ML-DFT (r2SCAN) gives LiGaF₃ [R3m] a high-frequency dielectric constant ε_∞ (r2SCAN) of 2.37.

ML-DFT (r2SCAN) gives Ca2NdSbO6 [P21/c] (remark: without LO-TO splitting) a highest Γ-point phonon frequency of 709 cm⁻¹.

ML-DFT (r2SCAN) gives amorphous B76Ge19Mg5 oxide (remark: a learned potential made the glass) a DC dielectric constant of 4.19.

ML-DFT (r2SCAN) gives the (101) surface of Nd2Ti2O7 [P41212] a surface energy of 1.17 J/m².